Surrogate-model predictions for possibly hypothetical materials:

[ML-r²SCAN+rVV10] glassy Se-Ge-Sb (34 at.% Ge and 22 at.% Sb, balance Se) (remark: a learned potential made the glass): E = 28.6 GPa
[ML-r²SCAN+rVV10] glassy Y-H-Hf (35 at.% H and 26 at.% Hf, balance Y, mass density 1.981 g cm⁻³) (remark: a learned potential made the glass): E = 63 GPa
[ML-r²SCAN+rVV10] glassy S-Ge-Te (24 at.% Ge and 19 at.% Te, balance S) (remark: a learned potential made the glass): E = 15.0 GPa
[ML-r²SCAN+rVV10] amorphous Hf73La27 oxynitride with 46% N (remark: a learned potential made the glass): E = 127 GPa
[ML-DFT-r2SCAN] glassy Ti-N-Zn (29 at.% N and 19 at.% Zn, balance Ti) (remark: a learned potential made the glass; the modulus is about 15% above a fully relaxed glass's): E = 159 GPa
[ML-r²SCAN+rVV10] glassy hafnium boron oxide (Hf₀.₆₃B₀.₃₇O₁.₈₁₅) (remark: a learned potential made the glass): E = 117 GPa
[ML-DFT-r2SCAN] amorphous Co65Ge16Sc19 (remark: a learned potential made the glass; the modulus is about 15% above a fully relaxed glass's): E = 119 GPa
[ML-DFT-r2SCAN] melt-quenched amorphous Co-B-Fe-Al (29 at.% B, 18 at.% Fe and 7 at.% Al, balance Co) (remark: a learned potential made the glass; the modulus is about 15% above a fully relaxed glass's): E = 199 GPa
[ML-r²SCAN+rVV10] glassy Te-S-Ge (38 at.% S and 3 at.% Ge, balance Te) (remark: a learned potential made the glass): E = 17.5 GPa
[ML-r²SCAN+rVV10] glassy Te-Sb-Si-Se (14 at.% Sb, 6 at.% Si and 5 at.% Se, balance Te) (remark: a learned potential made the glass): E = 19.2 GPa
[ML-DFT-r2SCAN] melt-quenched amorphous Ti-Al-B (28 at.% Al and 26 at.% B, balance Ti) (remark: a learned potential made the glass; the modulus is about 15% above a fully relaxed glass's): E = 160 GPa
[ML-r²SCAN+rVV10] glassy Te-Ge-Se (37 at.% Ge and 18 at.% Se, balance Te) (remark: a learned potential made the glass): E = 22.2 GPa
[ML-r²SCAN+rVV10] amorphous Fe85Nb15 oxide (remark: a learned potential made the glass): E = 97 GPa
[ML-r²SCAN+rVV10] glassy Ge-Te-S-Sb (28 at.% Te, 16 at.% S and 9 at.% Sb, balance Ge) (remark: a learned potential made the glass): E = 33.9 GPa
[ML-r²SCAN+rVV10] amorphous B60Tl40 oxide (remark: a learned potential made the glass): E = 34.7 GPa
[ML-r²SCAN+rVV10] amorphous Si47Mg36B17 oxynitride with 5% N (remark: a learned potential made the glass): E = 83 GPa